Machine-learning estimates, not calculations

| crystal | case | theory | remark | result |
|---|---|---|---|---|
| 4H-silicon carbide | nearest-neighbor V_C–P_Si pair | estimated DFT-HSE06 | - | binding energy (positive if they attract) (P_Si(+1) + v_C(-2) → P_Si–v_C(-1)) 2.44 eV |
| baddeleyite-type hafnium oxide | nearest-neighbor O_i–B_Hf pair | ML-DFT-HSE06 | shallow levels aren't counted | transition level above valence band (-1/-3) 2.66 eV |